Surrogate-model predictions

[estimated HSE06] ZnSe (F-43m), Ta(i) in charge state +3, zinc-blende: migration energy = 1.39 eV
[estimated r2SCAN] LiTaO3 (R3c), +1 state of vacancy-assisted I on O sites (with V_O), rhombohedral: migration barrier = 4.01 eV
[estimated HSE06] monoclinic HfO2, Lu-on-Hf substitution directly beside Sn on the Hf sublattice: neutral binding energy = 0.15 eV
[surrogate HSE06] wurtzite GaN, interstitial Li beside a Cu_Ga substitution (remark: shallow levels aren't counted): transition level above valence band (+1/0) = 0.16 eV
[ML-predicted HSE06] tetragonal SrTiO3 (I4/mcm), Zr_Sr-Mn_i complex: binding energy of the pair in charge state +3 = 0.45 eV
[ML-estimated HSE06] 4H-SiC (P63mc), complex of interstitial H and the Pt-on-Si substitution at nearest-neighbour separation (remark: shallow levels aren't counted): +1/0 charge-state transition energy above the VBM = 0.7 eV
[surrogate HSE06] CuAu-I ordered InGaAs2 (P-4m2), nearest-neighbour configuration of Si at a site normally held by In and the Ti_In substitutional defect, an ordered alloy: energy lowering upon pairing, Si_In(+1) + Ti_In(+1) → Si_In–Ti_In(+2) = -0.31 eV
[estimated HSE06] CaF2 (Fm-3m), 0 state of Co on interstitial sites, fluorite-type: energy barrier for diffusion (excluding formation) = 0.97 eV